Calculated results with some random noise added

At the approximate HSE06 level, the complex formed by a magnesium atom occupying a silicon lattice site and a vacant oxygen site in alpha-quartz SiO2 in P3221 (remark: the host may rearrange around Mg_Si–v_O(+2); a lower state of Mg_Si–v_O(+2) may be missing; Mg_Si–v_O(+2) may not be converged) shows a (+/2+) thermodynamic transition level above the valence band edge of 0.75 eV. At the approximate HSE06 level, La on Hf's site next to Zr on Hf's site in monoclinic HfO2 in P21/c shows a (-/0) thermodynamic transition level above the valence band edge of 0.67 eV.